Surrogate-model predictions

ML-HSE06 run on silicon, single In atom replacing Si adjacent to an interstitial N atom finished: reaction energy gain for In_Si(-1) + N_i(0) → In_Si–N_i(-1) = 0.47 eV